Estimated by a model fitted to DFT

formula & method & remark & interfacial work of separation [J m⁻²] \\
\hline
α-Ti3SiC2(0001) on a B2 YbIn(111) substrate & ML-estimated r2SCAN+rVV10 & - & 3 \\
Im-3m Ta(100) on R-3m BaGeF6(11-20) & ML-estimated r2SCAN+rVV10 & this method failed a lab check: work of separation & 1 \\
Im-3m Na(110) on F-43m NbRuSb(110) & ML-estimated r2SCAN+rVV10 & this method failed a lab check: work of separation & 1.4 \\
cubic BaSnO3(110) on a rhombohedral NaInSe2(01-12) substrate & ML-estimated r2SCAN+rVV10 & - & 0.7 \\